Surrogate-model predictions

## hexagonal Be(0001)/trigonal Ta₂N(112̄1̄)
ML-r2SCAN+rVV10 results
work of separation per unit area: 3.79 J m⁻²

## cubic Fe(110)/monoclinic Ir₄Si₅(001)
ML-r2SCAN+rVV10 results
work of separation per unit area: 3.87 J m⁻²

## hexagonal Nb₄AlC₃(0001)/cubic NdSe(100)
ML-r2SCAN+rVV10 results
work of separation per unit area: 1.98 J m⁻²

## monoclinic CuAl(001)/orthorhombic ZrGe₂(010)
ML-r2SCAN+rVV10 results
work of separation per unit area: 2.75 J m⁻²